Formula & Theory & Remark & Result \\
\hline
amorphous SiTaYO$_{x}$N$_{y}$ (Si:Ta:Y = 47:35:18, O:N = 86:14) & ML-r2SCAN+rVV10 & a learned potential made the glass & Young's modulus 94 GPa \\
YH$_{2}$/CdTe(001) interface & ML-r²SCAN & - & interface energy -0.49 J/m² \\